Estimates, from a fitted model

Columns: ML-estimated formation enthalpy [eV/atom]; ML-estimated total thermal conductivity [W/(m K)]; ML-estimated average volume per atom [Å³]
Al2FePd, -0.55 25.6 13.28
EuAl6, -0.25 14.0 20.6
Cd2SnI4Br4, -0.75 0.449 36.2
Sc0.99Eu0.01PO4, -3.29 10.6 10.64
NbGe3, -0.30 18.3 16.68
FeSb, -0.08 5.6 17.70
Eu2Ge2O7, -2.72 4.37 13.47
ZnH8Br2O4, -1.08 1.30 12.04
Na2Se4.98S0.02, -0.54 0.85 26.7
Cs2KGdCl6, -2.48 0.84 34.5
La2Au8O15, -0.94 4.19 14.06
Re4Ni3H8SO24, -1.40 2.08 11.37
CrCoIn3S7, -0.74 1.60 20.3
Mn2.65Fe0.35O4, -2.00 4.08 10.85
HfCu2, -0.18 23.7 14.97
Si3WN6, -0.88 15.8 11.61
Ag5Hf2F13, -2.58 0.87 13.95
GdCo, -0.17 12.8 20.1
Fm-3m ZrSnP2, -0.79 15.1 20.5
Li3In, -0.24 42.7 18.55
Nb3PbS6, -1.13 3.84 21.0
ZrCl3F0.1, -2.04 2.24 27.0
CaZr(PO4)2, -3.15 3.77 12.46
ErAlO3, -3.77 6.7 10.07
As2Au, -0.02 15.0 20.1
Li17Ga4, -0.17 31.6 17.26
TlICl2, -0.68 0.52 32.9
YPt5, -0.58 29.0 17.64
KHgCl3, -1.40 0.51 28.2
P212121 NaRb3O2, -1.26 1.07 22.3
LaIr, -0.65 22.4 23.4
CoAl1.63Cu0.37, -0.44 37.1 12.67